Surrogate-model predictions for materials that may not exist.

* CoTl₂S₄ (space group Fd3̄m, No. 227): ML-HSE06, on the structure from r2SCAN+rVV10 optical dielectric constant ε_∞ calculated with HSE06 9.3
* tetragonal AgInTe₂(110) with a tetragonal NbBO₄(110) overlayer: ML-r2SCAN+rVV10 with HSE06 band edges band offset VBM(NbBO₄) − VBM(AgInTe₂) -3.52 eV